Learned estimates of DFT results for known or invented materials (not simulated directly)

Formula, Functional, Remark, n-SBH [eV]
P2_1/m HfTe3(001) on R3c BiFeO3(11-20), ML-r2SCAN+rVV10 with HSE06 band edges, this method failed a lab check, 1.30